Within ML-r²SCAN with HSE06 band edges, a WNi₄ contact to 3C-SiC(110) (remark: this method failed a lab check) is found to have an E_c − E_F at the interface of 0.67 eV. a TiB contact to diamond(111) was studied in ML-r²SCAN with HSE06 band edges (remark: this method failed a lab check), where its E_c − E_F at the interface equals 4.16 eV. a Ni₃Sn₄ contact to BAs(001) was studied in ML-r²SCAN with HSE06 band edges (remark: this method failed a lab check), where its E_c − E_F at the interface equals 1.40 eV. Within ML-r²SCAN with HSE06 band edges, a Zr₂Ni contact to ZnO(10-10) (remark: this method failed a lab check) is found to have an E_c − E_F at the interface of -0.25 eV. ScNiGa2 on AlGaN2(10-10) was studied in ML-r²SCAN with HSE06 band edges (remark: this method failed a lab check), where its E_c − E_F at the interface equals 1.85 eV. ZrRh3 on Si(111), with segregated F was studied in ML-r²SCAN with HSE06 band edges (remark: this method failed a lab check), where its E_c − E_F at the interface equals 0.59 eV. a Cr₃Ge contact to InGaAs₂(110) was studied in ML-r²SCAN with HSE06 band edges (remark: this method failed a lab check), where its E_c − E_F at the interface equals -0.11 eV. Nb4N5 on CdTe(001) was studied in ML-r²SCAN with HSE06 band edges (remark: this method failed a lab check), where its E_c − E_F at the interface equals 0.44 eV.